Values estimated by a neural network (not first-principles results).

Calculations on Zr<sub>2</sub>Ir<sub>5</sub>Ga (Pbam) with ML-DFT-r2SCAN yield a reflectance (650 nm) of 50.5 %. With ML-DFT-r2SCAN, we obtain for Y<sub>4</sub>AlO<sub>3</sub> (Cmm2) a reflectance (650 nm) of 50.6 %. Calculations on La<sub>2</sub>Ni<sub>2</sub>Co (P4/mbm) with ML-DFT-r2SCAN yield a reflectance (650 nm) of 60.1 %. With ML-DFT-r2SCAN, we obtain for La<sub>3</sub>PdRh<sub>7</sub>Au (P3m1) a reflectance (650 nm) of 62.6 %. Calculations on Sc<sub>4</sub>AgZn<sub>3</sub> (Pmmm) with ML-DFT-r2SCAN yield a reflectance (650 nm) of 48.5 %. Calculations on Au4ZnGa (P4/mmm) with ML-DFT-r2SCAN yield a reflectance (650 nm) of 81.8 %. With ML-DFT-r2SCAN, we obtain for CaMg6Ag6 (Pnma) a reflectance (650 nm) of 86.5 %. Calculations on TbV<sub>6</sub>Cu<sub>12</sub>Sn<sub>8</sub> (P2/c) with ML-DFT-r2SCAN yield a reflectance (650 nm) of 53.0 %. Calculations on Ti6SbSe3S2 (C2/m) with ML-r²SCAN+rVV10 yield a reflectance (650 nm) of 50.6 %. Calculations on Zr<sub>4</sub>C<sub>2</sub>SbS (P-6m2) with ML-DFT-r2SCAN yield a reflectance (650 nm) of 56.7 %. Calculations on Mg<sub>2</sub>Pd<sub>2</sub>Si<sub>3</sub> (Cmcm) with ML-DFT-r2SCAN yield a reflectance (650 nm) of 52.4 %. Calculations on Pd2Pt5In (Pbam) with ML-DFT-r2SCAN yield a reflectance (650 nm) of 71.9 %. Calculations on La<sub>2</sub>RhGa<sub>5</sub> (Cmcm) with ML-DFT-r2SCAN yield a reflectance (650 nm) of 57.5 %. With ML-DFT-r2SCAN, we obtain for Ti2Mg4PdCu (Amm2) a reflectance (650 nm) of 59.8 %. With ML-DFT-r2SCAN, we obtain for LaSc<sub>3</sub>Sn<sub>3</sub>Ir<sub>4</sub> (I-42m) a reflectance (650 nm) of 47.0 %. With ML-DFT-r2SCAN, we obtain for Sr<sub>3</sub>Rh<sub>4</sub>Sn<sub>4</sub> (Immm) a reflectance (650 nm) of 57.3 %.